Estimates for ideal, clean interfaces

formula, theory, remark, result
Os(0001) on MoSi2(101) (molybdenum disilicide structure), ML-r2SCAN+rVV10, "this method has passed no lab check, and failed one on pairs that react", ideal work of separation (W_sep) 4.8 J/m^2
body-centered cubic V(110) on top of pyrochlore La2Sn2O7(100), ML-r2SCAN+rVV10, this method failed a lab check: work of separation, separation work 3.7 J/m^2
tetragonal Ta2B(101) on top of tetragonal CuBSe2(110), ML-r2SCAN+rVV10, this method failed a lab check: work of separation, separation work 2.4 J/m^2
tetragonal TiAl3(112) on top of cubic RuAl(110), ML-r2SCAN+rVV10, -, separation work 4.5 J/m^2
cubic Yb(111) on top of monoclinic LuNbO4(22-1), ML-r2SCAN+rVV10, this method failed a lab check: work of separation, separation work 1.7 J/m^2
C2/m CuAl(10-1) on Fddd RuAl2(101), ML-r2SCAN+rVV10, this method failed a lab check: work of separation, separation work 2.9 J/m^2
cubic Ba2MgWO6(110) on top of cubic TiNiSn(110), ML-r2SCAN+rVV10, -, separation work 1.6 J/m^2
tetragonal SnO(001) on top of cubic HgF2(110), ML-r2SCAN+rVV10, -, separation work 1.2 J/m^2
α-B6O(01-12) on top of monoclinic BiO2(100), ML-r2SCAN+rVV10, -, separation work 3.8 J/m^2
cubic CoSi(111) on top of rhombohedral Ba3Nb2O8(0001), ML-r2SCAN+rVV10, this method failed a lab check: work of separation, separation work 0.9 J/m^2
cubic Fe(110) on top of cubic BaS(100), ML-r2SCAN+rVV10, this method failed a lab check: work of separation, separation work 0.9 J/m^2
P4/mbm Hf3Ge2(110) on I41/amd CaCrO4(101), ML-r2SCAN+rVV10, this method failed a lab check: work of separation, separation work 2.8 J/m^2
cubic TaN(100) on top of rhombohedral B6P(01-12), ML-r2SCAN+rVV10, this method failed a lab check: work of separation, separation work 2.9 J/m^2
hexagonal Ti2AlC(0001) on top of tetragonal RbAlF4(100), ML-r2SCAN+rVV10, this method failed a lab check: work of separation, separation work 1 J/m^2
P6/mmm AlB2(10-11) on Cmc21 BaZnF4(010), ML-r2SCAN+rVV10, this method failed a lab check: work of separation, separation work 0.8 J/m^2
Y(0001) on HfO2(110) (polar orthorhombic hafnia structure), ML-r2SCAN+rVV10, this method failed a lab check: a work of adhesion's change between two substrates, ideal work of separation (W_sep) 2.3 J/m^2
cubic ScAuSn(110) on top of orthorhombic PrScO3(001), ML-r2SCAN+rVV10, -, separation work 1.7 J/m^2
SnSe(100) [Pnma] on top of monoclinic As2S3(010), ML-r2SCAN+rVV10, -, separation work 0.3 J/m^2
cubic TbHg(110) on top of rhombohedral NaNO3(10-11), ML-r2SCAN+rVV10, this method failed a lab check: work of separation, separation work 1.4 J/m^2
Ce(111) on CoSi(001) (FeSi structure), ML-r2SCAN+rVV10, "this method has passed no lab check, and failed one on pairs that react", ideal work of separation (W_sep) 3.4 J/m^2
orthorhombic Ti6Ge5(010) on top of β-Co(100), ML-r2SCAN+rVV10, -, separation work 3.9 J/m^2
orthorhombic MoO3(100) on top of tetragonal Dy2O2Te(102), ML-r2SCAN+rVV10, -, separation work 0.9 J/m^2
face-centered cubic Pt(111) on top of hexagonal CaAgP(10-10), ML-r2SCAN+rVV10, this method failed a lab check: work of separation, separation work 3 J/m^2
cubic LaRh2(110) on top of cubic LaPt2(100), ML-r2SCAN+rVV10, -, separation work 3.1 J/m^2
P63/mmc Nb2AlC(0001) on Fm-3m Au(111), ML-r2SCAN+rVV10, -, separation work 4.2 J/m^2
Fm-3m Pd(111) on Fddd TiGe2(111), ML-r2SCAN+rVV10, -, separation work 3.5 J/m^2
cubic MgAu(111) on top of pyrite-type PdSb2(111), ML-r2SCAN+rVV10, -, separation work 2.4 J/m^2
body-centered cubic W(110) on top of cubic AgBr(100), ML-r2SCAN+rVV10, this method failed a lab check: work of separation, separation work 1.8 J/m^2
Pb(001)/ThO2(110) (fluorite type) interface, ML-r2SCAN+rVV10, this method failed a lab check: a work of adhesion's change between two substrates, ideal work of separation (W_sep) 0.6 J/m^2
cubic SrTl(110) on top of monoclinic Sc2Si2O7(010), ML-r2SCAN+rVV10, this method failed a lab check: work of separation, separation work 1.1 J/m^2
I4/mmm Pt2Si(101) on R3m InSe(0001), ML-r2SCAN+rVV10, this method failed a lab check: work of separation, separation work 1 J/m^2
AlB2-type YbSi2(11-21) on top of cubic LuMg(100), ML-r2SCAN+rVV10, -, separation work 3.1 J/m^2